Estimated by a model fitted to DFT

Within surrogate r2SCAN+rVV10, the Nb3Te(111) [Pm-3n]/Mo2GaC(0001) [P63/mmc] interface is found to have a work of separation of 4.35 J m⁻². Within surrogate r2SCAN+rVV10, the HfRu(110) [Pm-3m]/LaInO3(100) [Pnma] interface (remark: this method failed a lab check: work of separation) is found to have a work of separation of 3.29 J m⁻². Within surrogate r2SCAN+rVV10, the Hf(0001) [P63/mmc]/MnF2(101) [P42/mnm] interface (remark: this method failed a lab check: work of separation) is found to have a work of separation of 2.9 J m⁻². Pd(001) on TiB(101) (FeB structure) was studied in surrogate r2SCAN+rVV10 (remark: this method has passed no lab check, and failed one on pairs that react), where its work of separation equals 4.51 J m⁻². the TiSe2(0001) [P-3m1]/6H SiC(0001)A interface was studied in surrogate r2SCAN+rVV10 (remark: this method failed a lab check: work of separation), where its work of separation equals 1.08 J m⁻². the Ti6O(10-10) [P-31c]/Sr2Ge(100) [Pnma] interface was studied in surrogate r2SCAN+rVV10 (remark: this method failed a lab check: work of separation), where its work of separation equals 1.79 J m⁻². Na(110)/MnP-type NiSi(210) was studied in surrogate r2SCAN+rVV10 (remark: this method has passed no lab check, and failed one on pairs that react), where its work of separation equals 1.69 J m⁻². Within surrogate r2SCAN+rVV10, P4/mmm MnPt(110) on Ibam Ti6Ge5(010) is found to have a work of separation of 3.34 J m⁻². the NbP(001) [I41md]/AuSn4(110) [Ccce] interface was studied in surrogate r2SCAN+rVV10, where its work of separation equals 3.01 J m⁻². Within surrogate r2SCAN+rVV10, the HfTe2(0001) [P-3m1]/HfW2(111) [Fd-3m] interface is found to have a work of separation of 1.95 J m⁻². Within surrogate r2SCAN+rVV10, P63/mcm Hf5Ge3(10-10) on F-43m GaAs(100) (remark: this method failed a lab check: work of separation) is found to have a work of separation of 2.79 J m⁻². the InGaZnO4(11-20) [R3m]/HfSiO4(101) [I41/amd] interface was studied in surrogate r2SCAN+rVV10, where its work of separation equals 1.59 J m⁻². AgMg(110) on HfGeO4(112) (scheelite structure) was studied in surrogate r2SCAN+rVV10 (remark: this method failed a lab check: a work of adhesion's change between two substrates), where its work of separation equals 1.88 J m⁻². Within surrogate r2SCAN+rVV10, the SrPd2(111) [Fd-3m]/ZnS(110) [F-43m] interface (remark: this method failed a lab check: work of separation) is found to have a work of separation of 1.14 J m⁻². C2/m Nb2Se(100) on Fm-3m PbS(110) was studied in surrogate r2SCAN+rVV10 (remark: this method failed a lab check: work of separation), where its work of separation equals 1.07 J m⁻². Within surrogate r2SCAN+rVV10, the InF3(0001) [R-3c]/K3Sb(0001) [P63/mmc] interface is found to have a work of separation of 1.27 J m⁻². P-6m2 LiPd(10-10) on Im-3m Mo(100) was studied in surrogate r2SCAN+rVV10, where its work of separation equals 3.54 J m⁻². Cmcm Sr3Sn2O7(100) on Pm-3m CsPbBr3(110) was studied in surrogate r2SCAN+rVV10, where its work of separation equals 0.38 J m⁻². the Ti3InN(111) [Pm-3m]/Zn(0001) [P63/mmc] interface was studied in surrogate r2SCAN+rVV10, where its work of separation equals 2.41 J m⁻². the Nb5Se4(100) [I4/m]/Zr5Te4(100) [I4/m] interface was studied in surrogate r2SCAN+rVV10, where its work of separation equals 0.58 J m⁻². Within surrogate r2SCAN+rVV10, the FeSe2(001) [Pnnm]/LaRhO3(110) [Pnma] interface is found to have a work of separation of 1.56 J m⁻². Within surrogate r2SCAN+rVV10, the NbN(100) [Fm-3m]/ZrB2(10-11) [P6/mmm] interface is found to have a work of separation of 2.64 J m⁻². Within surrogate r2SCAN+rVV10, the FeRh(110) [Pm-3m]/HfO2(110) [Pca21] interface (remark: this method failed a lab check: work of separation) is found to have a work of separation of 1.84 J m⁻². the ThRh3(110) [Pm-3m]/CaZrO3(001) [Pnma] interface was studied in surrogate r2SCAN+rVV10 (remark: this method failed a lab check: work of separation), where its work of separation equals 2.05 J m⁻². the Ti3AlC2(0001) [P63/mmc]/Ti5Se4(110) [I4/m] interface was studied in surrogate r2SCAN+rVV10, where its work of separation equals 2.43 J m⁻². the VIr3(100) [Pm-3m]/Cs2TeBr6(100) [Fm-3m] interface was studied in surrogate r2SCAN+rVV10 (remark: this method failed a lab check: work of separation), where its work of separation equals 0.58 J m⁻². Within surrogate r2SCAN+rVV10, the Hf2S(0001) [P63/mmc]/YSi2(11-20) [P6/mmm] interface is found to have a work of separation of 3.19 J m⁻². Pnma CoB(001) on R-3c Al2O3(01-12) was studied in surrogate r2SCAN+rVV10 (remark: this method failed a lab check: work of separation), where its work of separation equals 1.66 J m⁻². Within surrogate r2SCAN+rVV10, the MgTe(11-20) [P63mc]/CuInSe2(101) [I-42d] interface is found to have a work of separation of 0.54 J m⁻². P4/mbm YB4(001) on Pnma Co2Si(100) was studied in surrogate r2SCAN+rVV10, where its work of separation equals 4.62 J m⁻². Within surrogate r2SCAN+rVV10, Pm-3m Sc3InN(111) on R-3 CrBr3(0001) (remark: this method failed a lab check: work of separation) is found to have a work of separation of 1.44 J m⁻². Within surrogate r2SCAN+rVV10, the MoO2(101) [P42/mnm]/C(110) [Fd-3m] interface (remark: this method failed a lab check: work of separation) is found to have a work of separation of 2.85 J m⁻².